## intermetallic Mg7Zr2Ga4Ag4 (P2/c)
ML-r2SCAN results
predicted energy band gap: 0.00 eV